Every entry in this file is a machine-learned estimate of what the listed functional would return, not a calculated or measured result. Some random noise has been added.

The estimated HSE06 attachment energy (one extra neutral interstitial joining a neutral cluster, positive if bound) for the complex formed when an interstitial Cr atom joins a dopant-vacancy complex of composition P2V in Ge is about 3.9 eV.
The predicted binding energy of the added interstitial for a monovacancy with one Te substituted in its first shell in germanium after capturing one Au atom in an interstitial position (remark: all defects neutral), using estimated HSE06, is 3.7 eV.
Going by estimated HSE06, the pairwise binding energy for the vanadium interstitial and the Zr interstitial on neighbouring sites in germanium (remark: all defects neutral) should be 1.9 eV.
For a system consisting of the dopant-decorated vacancy BiZnV in silicon, the estimated HSE06 full dissociation energy (cost of separating the cluster into a vacancy and individual dopants, all neutral) is about 3.9 eV.
With exchange and correlation described by estimated HSE06, the pair binding energy for Al at an interstitial site paired with a substitutional Ni atom at nearest-neighbour distance in silicon (remark: all defects neutral) is 2.4 eV.
Estimated trapping energy (energy released when the neutral cluster binds one more neutral interstitial) for an interstitial Li atom added to a vacancy whose nearest neighbours include three Se in Ge (estimated HSE06): about 1.66 eV.
The estimated HSE06 value of the pairing energy (isolated neutral defects minus neutral pair, positive if bound) for a single Hf interstitial and Ru substituting for Ge in adjacent positions in the SiGe (F-43m) lattice is about 1.8 eV.
[estimated HSE06] The interstitial trapping energy for the complex formed when the Ru_i defect joins the Mg2V cluster in Ge (Fd-3m) (remark: all defects neutral) is 2.05 eV.
For substitutional Re next to an interstitial O atom in Si, we find the estimated HSE06 defect-pair binding energy (all species neutral, positive for attraction) to be about -0.09 eV.
Q: What is the estimated HSE06 neutral-state binding energy for a pair of adjacent defects in SiGe comprising the Re-on-Ge substitution and Al occupying one Ge site? A: 0.20 eV.
Estimated HSE06 defect-defect binding energy for O occupying one Ge site and Sr at a site normally held by Ge side by side in SiGe (remark: all defects neutral): 3.9 eV.
The sequential binding energy (energy with which the preformed neutral cluster holds one further neutral interstitial) for a single N interstitial added to the dopant-decorated vacancy AlV in Si, according to estimated HSE06, is about 4.3 eV.
The table lists the estimated HSE06 binding energy (energy released when two neutral defects form a neutral pair) for a defect pair in SiGe with Ta substituting for Si next to a single Zr interstitial as 1.60 eV.
The entry for the Zn interstitial attached to a vacancy whose nearest neighbours include four Se in Ge (remark: all defects neutral) records the estimated HSE06 stepwise interstitial binding energy as about 1.37 eV.
For the defect-pair binding energy (all species neutral, positive for attraction) for the first-neighbour pair formed by a single Mn atom replacing Si and vanadium at a site normally held by Ge in SiGe, the estimated HSE06 value is about 2.9 eV.
The sequential binding energy (energy with which the preformed neutral cluster holds one further neutral interstitial) that estimated HSE06 assigns to germanium containing N at an interstitial site attached to the dopant-decorated vacancy C4V is 3.6 eV.
The estimated HSE06 result for the trap binding energy (last interstitial only, all species neutral, positive if trapped) of the Zn_i defect held at a dopant-vacancy complex of composition Ge3V in silicon is about 5.11 eV.
The pair stabilization energy (energy saved by combining two neutral defects into a neutral complex) obtained with estimated HSE06 for Mn at an interstitial site immediately neighbouring the Sc interstitial in SiGe, ordered as zinc blende (the real alloy is random) is 1.1 eV.
